# Estimates from a network trained on simulations for possibly hypothetical materials (not first-principles results)

[ML-r2SCAN] In₃Ti (I4/mmm, tetragonal): longitudinal sound speed = 4.29 km/s
[ML-r2SCAN] Ag₂Mg₆Pd (P3̄m1, trigonal): states at Fermi level = 0.298 per eV per atom
[ML-r2SCAN] Cu3VSe3S (R3m): largest thickness coupling k2 = 0.45 %
[ML-r2SCAN] SrNdInO4 (I4mm), at 300 K: lattice thermal conductivity in 100 nm grains = 1.95 W/(m K)
[ML-PBEsol] B₆Cr₂V₃ (Cmmm, orthorhombic): density = 5.76 g/cm³
[ML-r2SCAN] AuCa₄Ge₃ (Pmm2, orthorhombic): mean interband ε2 from 800 to 2500 nm = 13.9
[ML-r2SCAN] AgLi₂Si₂ (P4mm, tetragonal): reflectance (450 nm) = 41.2 %
[ML-r2SCAN+U] CoF₉In₂ (C2/m, monoclinic): density = 4.48 g/cm³